compound & space group & case & functional & result \\
\hline
ScSCl & P63mc & at 300 K & ML-r2SCAN+rVV10 & isotopically pure lattice thermal conductivity 7.8 W/(m K) \\
In$_3$Nb$_7$La$_6$B$_2$C$_3$ & Pmma, orthorhombic & - & ML-r2SCAN & plasma frequency 2.13 eV \\